Estimates, from a fitted model

For each compound: ML-estimated volume per atom [Å³]; ML-estimated linear coefficient of thermal expansion [10⁻⁶/K]; ML-estimated θ_D [K]
GaH12C26Br4O14: 12.59 25.1 250
AuNi$_{2}$NbBa$_{2}$O$_{8}$: 13.74 11.6 346
KRu$_{1.2}$Ba$_{2.8}$O$_{8}$: 15.99 18.0 277
ErCaBaF$_{7}$ [No. 9]: 14.53 18.9 338
Hg$_{2}$H$_{16}$Ti$_{3}$S$_{3}$N$_{2}$O$_{14}$: 10.27 18.4 298
Rh$_{4}$HfP: 14.37 9.4 311
Rb$_{5}$P$_{6}$CuSe$_{27}$: 29.6 25.9 147
RbSbC$_{4}$S$_{4}$N$_{4}$: 20.7 25.9 179
FeCa$_{2}$CO$_{3}$F$_{5}$: 12.60 12.1 407
Ca$_{2}$K$_{2}$Se$_{5}$: 29.1 24.1 207
Hf$_{0.27}$Ta$_{0.73}$Si$_{0.94}$: 15.62 8.1 412
H$_4$I$_2$MnO$_8$: 12.06 22.6 274
ZnLa$_{2}$SrO$_{5}$: 14.60 14.0 393
MoGdN$_{2}$: 12.29 8.4 483
RbC4O3N2H4Cl: 12.85 28.8 238
YAgSe$_{2}$O$_{6}$: 15.23 15.9 276